Mo2N/SiGe(110) was studied in ML-r2SCAN with HSE06 band edges (remark: this method failed a lab check), where its electron barrier equals 0.72 eV.
Within ML-r2SCAN with HSE06 band edges, Ti3Pd5/AlAs(001) (remark: this method failed a lab check) is found to have an electron barrier of 0.86 eV.
CuAl on SiGe(110) was studied in ML-r2SCAN with HSE06 band edges (remark: this method failed a lab check), where its electron barrier equals 0.73 eV.
Within ML-r2SCAN with HSE06 band edges, Ni2In on GaN(0001) (remark: this method failed a lab check) is found to have an electron barrier of 0.83 eV.
Within ML-r2SCAN with HSE06 band edges, CrB2/c-BN(001) (remark: this method failed a lab check) is found to have an electron barrier of 2.96 eV.
Within ML-r2SCAN with HSE06 band edges, ZrRu2/AlGaAs2(110) (remark: this method failed a lab check) is found to have an electron barrier of 0.70 eV.
MoNi3/F-terminated diamond(110) was studied in ML-r2SCAN with HSE06 band edges (remark: this method failed a lab check), where its electron barrier equals 0.97 eV.
NiGa/Ga2AsP(001) was studied in ML-r2SCAN with HSE06 band edges (remark: this method failed a lab check), where its electron barrier equals 1.13 eV.
V4As3/c-BN(110) was studied in ML-r2SCAN with HSE06 band edges (remark: this method failed a lab check), where its electron barrier equals 3.03 eV.
Ti4P3/O-terminated diamond(111) was studied in ML-r2SCAN with HSE06 band edges (remark: this method failed a lab check), where its electron barrier equals 3.29 eV.
TiIr/AlGaAs2(001) was studied in ML-r2SCAN with HSE06 band edges (remark: this method failed a lab check), where its electron barrier equals 0.77 eV.
YAu/InAlAs2(110) was studied in ML-r2SCAN with HSE06 band edges (remark: this method failed a lab check), where its electron barrier equals 0.30 eV.
CoIn3/diamond(110) was studied in ML-r2SCAN with HSE06 band edges (remark: this method failed a lab check), where its electron barrier equals 4.09 eV.
ZrC on Si(001) was studied in ML-r2SCAN with HSE06 band edges (remark: this method failed a lab check), where its electron barrier equals 0.34 eV.
Within ML-r2SCAN with HSE06 band edges, Ru2B3/Si(001), with interfacial La (remark: this method failed a lab check) is found to have an electron barrier of 0.32 eV.
Within ML-r2SCAN with HSE06 band edges, TiIr3 on BAs(001) (remark: this method failed a lab check) is found to have an electron barrier of 1.28 eV.
Ni2In/CdSe(0001) was studied in ML-r2SCAN with HSE06 band edges (remark: this method failed a lab check), where its electron barrier equals -0.14 eV.
Within ML-r2SCAN with HSE06 band edges, Nb3Ga/diamond(001) (remark: this method failed a lab check) is found to have an electron barrier of 3.89 eV.
ErSi/β-Ga2O3(010) was studied in ML-r2SCAN with HSE06 band edges (remark: this method failed a lab check; 4f levels left out), where its electron barrier equals 0.04 eV.
ErSb/Si(001), with interfacial Ca was studied in ML-r2SCAN with HSE06 band edges (remark: this method failed a lab check; 4f levels left out), where its electron barrier equals 0.30 eV.
ScCo/InAlP2(110) was studied in ML-r2SCAN with HSE06 band edges (remark: this method failed a lab check), where its electron barrier equals 0.82 eV.
Ni2In3 on CdTe(110) was studied in ML-r2SCAN with HSE06 band edges (remark: this method failed a lab check), where its electron barrier equals 0.25 eV.
ErGa3/Si(001) was studied in ML-r2SCAN with HSE06 band edges (remark: this method failed a lab check; 4f levels left out), where its electron barrier equals 0.20 eV.
LaIr5/Ga2AsSb(001) was studied in ML-r2SCAN with HSE06 band edges (remark: this method failed a lab check), where its electron barrier equals 0.01 eV.